Wherever a method is named below, the value is a machine-learned estimate of what it would give, not a calculation or measurement. Some random noise has been added.

The ML-estimated r2SCAN result for the bulk-to-interface transfer energy (dopant energy at the best interface site minus that in the semiconductor) of a substitutional C atom at an interface site in the Ir2Si/Ge(111) stack (remark: an idealized interface) is 0.0 eV.
Within ML-estimated r2SCAN, the energy of segregation (dopant at the optimal interface site minus dopant in the semiconductor) for an extra Sc atom between lattice sites at an interface site in the TiAl2/Si(110) stack (remark: an idealized interface) comes to -2.4 eV.
At the ML-estimated r2SCAN level, the segregation energy (dopant energy at the best interface site minus that inside the semiconductor) for Os on Ge(110) with Se at a site normally held by Ge at the interface (remark: an idealized interface) is -2.0 eV.
Modelling substitutional Al on the Si site at the boundary between Si(001) and a film of amorphous Zn0.7Zr0.3O1.3 (remark: an idealized interface; a learned potential made the glass) with ML-estimated r2SCAN, one finds that the interface segregation energy (lowest-energy interface site minus semiconductor bulk site) is -0.93 eV.
Our ML-estimated r2SCAN estimate of the bulk-to-interface transfer energy (dopant energy at the best interface site minus that in the semiconductor) for one vanadium atom in an interstitial position located at the Si(001)/amorphous Sn0.6Zn0.4O1.6 boundary (remark: an idealized interface; a learned potential made the glass) is -1.27 eV.
For reference, the ML-estimated r2SCAN dopant segregation energy for VRh (relaxed from COD 1523175) on Ge(001) with Hf at an interstitial site at the interface (remark: an idealized interface) is about -3.4 eV.
ML-estimated r2SCAN | As on the Ge sublattice located at the Ge(111)/Lu3Si5 boundary (remark: an idealized interface) | bulk-to-interface transfer energy (dopant energy at the best interface site minus that in the semiconductor) | -1.5 eV
At the ML-estimated r2SCAN level, the dopant segregation energy (positive if the dopant prefers the semiconductor interior to every interface site) for S substituting for Ge at the interface of Ge(001) with an overlayer of ScNi2Ga (remark: an idealized interface) is -2.7 eV.
The ML-estimated r2SCAN number for the interface segregation energy (referenced to the dopant inside the semiconductor, negative if the best interface site attracts it) of one Cr atom in an interstitial position at the interface between Sn and Si(111) (remark: an idealized interface) is -0.8 eV.
The dopant segregation energy for amorphous Y0.6B0.4O1.5 on Si(001) with a single F interstitial at the interface (remark: an idealized interface; a learned potential made the glass), according to ML-estimated r2SCAN, is -2.4 eV.
Property: interfacial dopant segregation energy; system: S occupying one Ge site at the junction of Mo2N and Ge(001) (remark: an idealized interface); ML-estimated r2SCAN value: about -2.4 eV.
Checked the ML-estimated r2SCAN bulk-to-interface transfer energy (dopant energy at the best interface site minus that in the semiconductor) for a single N atom replacing Si at the interface between VGe2 and Si(110) (remark: an idealized interface) and got about -1.94 eV.
The value we adopt for the ML-estimated r2SCAN segregation energy of Al occupying one Ge site at the interface that Ge(001) forms with Mo3Ge (remark: an idealized interface) is -0.4 eV.
